Surrogate-model predictions for possibly hypothetical materials (not simulated directly):

Calculations on Y13Fe3Co2Os6 (space group I4mm) with ML-DFT (r2SCAN) yield an imaginary part of the dielectric constant due to interband transitions at 0.5 eV of 57.
With ML-DFT (r2SCAN), we obtain for SiRuRh (space group P63/mmc) an imaginary part of the dielectric constant due to interband transitions at 0.5 eV of 59.
Calculations on Mn2PdGa (space group I4/mmm) with ML-DFT (r2SCAN) yield an imaginary part of the dielectric constant due to interband transitions at 0.5 eV of 48.
Calculations on orthorhombic Sn3GaHf5 (space group Pbam) with ML-r2SCAN+rVV10 yield an imaginary part of the dielectric constant due to interband transitions at 0.5 eV of 54.